Learned estimates of DFT results for real and hypothetical materials.

ML-r²SCAN predicts that magnesium oxide (Mg26O25) in R-3 (at a temperature of 300 K) has a κL (isotopically pure) of 18.5 W m⁻¹ K⁻¹. ML-r²SCAN predicts that C10H10N4 in P-1 (at a temperature of 300 K) has a κL (isotopically pure) of 2.15 W m⁻¹ K⁻¹. ML-r²SCAN gives praseodymium scandium nitride (PrSc3N4) in P2/c (at a temperature of 300 K) a κL (isotopically pure) of 5.3 W m⁻¹ K⁻¹. ML-r²SCAN+rVV10 gives LaS4 in C2/c (at 300 K) a κL (isotopically pure) of 3.01 W m⁻¹ K⁻¹. ML-r²SCAN+U predicts that magnesium calcium oxide (MgCa2O3) in Cm (at a temperature of 300 K) has a κL (isotopically pure) of 8.4 W m⁻¹ K⁻¹. ML-r²SCAN gives Na2Sr4(O2)5 in P-1 (at a temperature of 300 K) a κL (isotopically pure) of 2.37 W m⁻¹ K⁻¹. ML-r²SCAN predicts that Pb2Si3O8 in P21/c (temperature: 300) has a r2SCAN-BTE orientationally averaged lattice thermal conductivity at 300 K in the isotopically pure limit of 1.33 W m⁻¹ K⁻¹. ML-r²SCAN predicts that YMgIn2SiN5 in Pmn21 (temperature: 300) has a r2SCAN-BTE orientationally averaged lattice thermal conductivity at 300 K in the isotopically pure limit of 20.8 W m⁻¹ K⁻¹. ML-r²SCAN predicts that NbSn2CN2Cl6 in P21 (at a temperature of 300 K) has a κL (isotopically pure) of 0.51 W m⁻¹ K⁻¹. ML-r²SCAN+rVV10 predicts that aluminium monotelluride in P63/mmc (at a temperature of 300 K) has a κL (isotopically pure) of 18.7 W m⁻¹ K⁻¹. ML-r²SCAN+U+rVV10 gives thallium iron trichloride in Pnma (at a temperature of 300 K) a κL (isotopically pure) of 0.86 W m⁻¹ K⁻¹. ML-r²SCAN+rVV10 predicts that indium bismuth telluride (InBiTe2) in R3m (temperature: 300) has a r2SCAN-BTE orientationally averaged lattice thermal conductivity at 300 K in the isotopically pure limit of 0.80 W m⁻¹ K⁻¹. ML-r²SCAN predicts that AuGeAs in C2 (at a temperature of 300 K) has a κL (isotopically pure) of 19.1 W m⁻¹ K⁻¹. ML-r²SCAN gives magnesium indium palladium fluoride (MgInPd2F9) in I4/mcm (at a temperature of 300 K) a κL (isotopically pure) of 3.5 W m⁻¹ K⁻¹. ML-r²SCAN gives ordered Cd0.2Mg0.8O in P-4m2 (temperature: 300) a r2SCAN-BTE orientationally averaged lattice thermal conductivity at 300 K in the isotopically pure limit of 23.8 W m⁻¹ K⁻¹. ML-r²SCAN+rVV10 gives silver tantalum sulfide (Ag3TaS4) in P-43m (at a temperature of 300 K) a κL (isotopically pure) of 1.87 W m⁻¹ K⁻¹. ML-r²SCAN+rVV10 gives SrCu2TeP2S4 in C2/m (at a temperature of 300 K) a κL (isotopically pure) of 1.07 W m⁻¹ K⁻¹. ML-r²SCAN predicts that sodium lanthanum osmium hydride (NaLaOsH6) in F-43m (temperature: 300) has a r2SCAN-BTE orientationally averaged lattice thermal conductivity at 300 K in the isotopically pure limit of 7.1 W m⁻¹ K⁻¹. ML-r²SCAN+rVV10 predicts that La3InGaSbTe5 in P-1 (at a temperature of 300 K) has a κL (isotopically pure) of 0.83 W m⁻¹ K⁻¹. ML-r²SCAN+rVV10 gives strontium aluminum tin phosphide (Sr2AlSnP) in P21/m (at a temperature of 300 K) a κL (isotopically pure) of 2.38 W m⁻¹ K⁻¹. ML-r²SCAN+U predicts that strontium cobalt fluoride (SrCo2F6) in P-31m (at a temperature of 300 K) has a κL (isotopically pure) of 3.9 W m⁻¹ K⁻¹. ML-r²SCAN predicts that cesium platinum arsenide (Cs2PtAs2) in Cmcm (temperature: 300) has a r2SCAN-BTE orientationally averaged lattice thermal conductivity at 300 K in the isotopically pure limit of 0.45 W m⁻¹ K⁻¹. ML-r²SCAN gives K2Nd2(SeO3)(TeO3)I4 in P21/m (temperature: 300) a r2SCAN-BTE orientationally averaged lattice thermal conductivity at 300 K in the isotopically pure limit of 0.44 W m⁻¹ K⁻¹. ML-r²SCAN predicts that grossite monocalcium dialuminate has a r2SCAN-BTE orientationally averaged lattice thermal conductivity at 300 K in the isotopically pure limit of 9.9 W m⁻¹ K⁻¹. ML-r²SCAN predicts that copper silver palladium oxide (CuAgPd2O4) in C2/m has a r2SCAN-BTE orientationally averaged lattice thermal conductivity at 300 K in the isotopically pure limit of 21.0 W m⁻¹ K⁻¹. ML-r²SCAN+rVV10 gives lithium magnesium germanate in Pc a r2SCAN-BTE orientationally averaged lattice thermal conductivity at 300 K in the isotopically pure limit of 17.2 W m⁻¹ K⁻¹. ML-r²SCAN+rVV10 gives AgCuSb2Se4 in C2/c a r2SCAN-BTE orientationally averaged lattice thermal conductivity at 300 K in the isotopically pure limit of 0.61 W m⁻¹ K⁻¹. ML-r²SCAN gives ordered BeSn0.5Ge0.5N2 in I-42m a r2SCAN-BTE orientationally averaged lattice thermal conductivity at 300 K in the isotopically pure limit of 45 W m⁻¹ K⁻¹. ML-r²SCAN gives calcium cadmium antimonide (Ca5CdSb4) in Pm a r2SCAN-BTE orientationally averaged lattice thermal conductivity at 300 K in the isotopically pure limit of 0.90 W m⁻¹ K⁻¹. ML-r²SCAN gives KBS2O8 in P2/c (at a temperature of 300 K) a κL (isotopically pure) of 1.29 W m⁻¹ K⁻¹. ML-r²SCAN gives bismuth aluminum oxide (BiAlO4) in Cmmm a r2SCAN-BTE orientationally averaged lattice thermal conductivity at 300 K in the isotopically pure limit of 23.2 W m⁻¹ K⁻¹. ML-r²SCAN+rVV10 predicts that magnesium zinc sulfide (Mg2ZnS3) in Pnma (at a temperature of 300 K) has a κL (isotopically pure) of 8.3 W m⁻¹ K⁻¹.